Neural-network predictions (not calculations):

AuEuPSe4 (Ama2) by ML-r²SCAN+rVV10 => bulk modulus 36.2 GPa
monoclinic Zn2AlSbTe2 (Cc) by ML-r²SCAN+rVV10 => bulk modulus 52 GPa
CuNb2Te4 (C2/m) by ML-r²SCAN+rVV10 => bulk modulus 68 GPa
tetragonal Zr6ZnAu2 (I4/mmm) by ML-r²SCAN => bulk modulus 119 GPa